Approximate values from a learned model for known or invented materials (not first-principles results)

Pt$_{12}$PdCa$_{4}$ (space group Im$\bar{3}$m, No. 229) / ML-DFT-r2SCAN / DOS at the Fermi level: 0.71 per eV per atom
Mo$_{6}$BaSe$_{6}$ (space group P1, No. 1) / ML-DFT-r2SCAN / DOS at the Fermi level: 0.109 per eV per atom
GaAg$_{2}$Ca$_{8}$ (space group Cm, No. 8) / ML-DFT-r2SCAN / DOS at the Fermi level: 0.660 per eV per atom
Fe$_{9}$VP$_{2}$ (space group P4/mmm, No. 123) / ML-DFT-r2SCAN / DOS at the Fermi level: 0.619 per eV per atom
Cu3Ni21Ag4Au3 (space group Cm) / ML-DFT-r2SCAN / DOS at the Fermi level: 0.84 per eV per atom
Zn$_{2}$Zr$_{2}$Ge (space group P4/mbm, No. 127) / ML-DFT-r2SCAN / DOS at the Fermi level: 0.346 per eV per atom
HfZr4Ru8 (space group C2/m) / ML-r2SCAN+rVV10 / DOS at the Fermi level: 0.664 per eV per atom
CaS$_{2}$Pt (space group P4/mmm, No. 123) / ML-DFT-r2SCAN / DOS at the Fermi level: 0.115 per eV per atom
MoLi$_{2}$Te$_{3}$ (space group Amm2, No. 38) / ML-DFT-r2SCAN / DOS at the Fermi level: 0.217 per eV per atom
Ga$_{8}$Ir$_{4}$Y (space group I4/mmm, No. 139) / ML-DFT-r2SCAN / DOS at the Fermi level: 0.385 per eV per atom
BiPtLa$_{2}$ (space group P4/mmm, No. 123) / ML-r2SCAN+rVV10 / DOS at the Fermi level: 0.625 per eV per atom
AlZnSr$_{2}$ (space group C2/m, No. 12) / ML-DFT-r2SCAN / DOS at the Fermi level: 0.654 per eV per atom